Surrogate-model predictions

Pm-3m Pd3Sn(110) on Cmce BaB2Se6(001) by surrogate r2SCAN+rVV10 (remark: this method failed a lab check: work of separation) → W_sep 1.3 J/m^2